Properties predicted by machine learning for known or invented materials.

ML-r2SCAN predicts that La2Si3YZn4 (space group No. 115) has a reflectance (650 nm) of 52.0 %. ML-DD-r2SCANH with spin-orbit coupling gives Cs4Ba3U4AgSe15 (space group P21) an excess of the least direct gap over the band gap by DD-r2SCANH of 0.029 eV.